## Mn3 O1 [#225]
ML-DFT (r2SCAN) results
shear modulus of elasticity: 56 GPa